# Machine-learning estimates

We ran ML-r²SCAN+rVV10 with HSE06 band edges on Sb_Ge in GeSb2S4 (R3m) (remark: further charges may be stable) and found that its (1+/0) donor level above the valence band is 0.62 eV.

When Si_Ga in monoclinic calcium gallate is calculated with ML-DD-RSH-CAM (remark: further charges may be stable), the (1+/0) donor level above the valence band is 6.73 eV.

We ran ML-HSE06 on B_Se in BaB2Se4 (Cccm) (remark: further charges may be stable) and found that its (1+/0) donor level above the valence band is 1.61 eV.

We ran ML-HSE06 on Br_O in spinel nickel germanate (remark: further charges may be stable) and found that its (1+/0) donor level above the valence band is 3.51 eV.

We ran ML-r²SCAN with HSE06 band edges on N_O in calcium metavanadate (C2/m) (remark: further charges may be stable) and found that its (1+/0) donor level above the valence band is 1.48 eV.

We ran ML-r²SCAN+rVV10 with HSE06 band edges on V_As in rubidium arsenide (Rb2As3) (Fmmm) (remark: further charges may be stable) and found that its (1+/0) donor level above the valence band is 0.39 eV.

When F_Te in ZrGeTe4 (Cmc21) is calculated with ML-r²SCAN+rVV10 with HSE06 band edges (remark: further charges may be stable), the (1+/0) donor level above the valence band is 0.67 eV.

We ran ML-DD-RSH-CAM on N on O's site in SrAu2O4 (I41/a) (remark: further charges may be stable) and found that its (1+/0) donor level above the valence band is 0.82 eV.

We ran ML-HSE06 on Sb_Al in gallium aluminum antimonide (GaAl3Sb4) (P-43m) (remark: further charges may be stable) and found that its (1+/0) donor level above the valence band is 0.93 eV.

When V_O in C7H5N3O (P41212) is calculated with ML-r²SCAN with HSE06 band edges (remark: further charges may be stable), the (1+/0) donor level above the valence band is 0.61 eV.

When Vac_O in barium lead vanadium oxide (BaPbV2O7) (P21) is calculated with ML-HSE06 (remark: further charges may be stable), the (1+/0) donor level above the valence band is 3.68 eV.

We ran ML-r²SCAN with HSE06 band edges on V_O in orthorhombic scandium molybdate (remark: further charges may be stable) and found that its (1+/0) donor level above the valence band is 4.11 eV.